formula; space group; method; T_Debye [K]
tetragonal CuFe2; I4/mcm; ML-r2SCAN; 392
trigonal AgAu2ScZn2; P-3m1; ML-r2SCAN; 224
monoclinic Hf4SbTe5; C2/m; ML-r2SCAN; 225
orthorhombic NiRu3ScSn3Y; Pmma; ML-r2SCAN; 344
hexagonal Ba4I6O; P6_3mc; ML-r2SCAN+rVV10; 147
monoclinic La6N2PtSe3; C2/m; ML-r2SCAN; 264
LiNb2Ag5Se6S2; P21/c; ML-r2SCAN+rVV10; 154
tetragonal Ir9NiSn2; P4/mmm; ML-r2SCAN; 342